Q: What does ML-r²SCAN give for Pr6SiN4 (Cmcm)?
A: The states at the Fermi level is 0.389 per eV per atom.

Q: What does ML-r²SCAN give for Sc8SiGe3Pt4 (Imm2)?
A: The states at the Fermi level is 0.368 per eV per atom.

Q: What does ML-r²SCAN give for Pd2Pt3Ni (I41/amd)?
A: The states at the Fermi level is 1.11 per eV per atom.

Q: What does ML-r²SCAN give for the Y-Pt-Ag compound Y₄PtAg₃ (P4/mmm, tetragonal)?
A: The states at the Fermi level is 0.608 per eV per atom.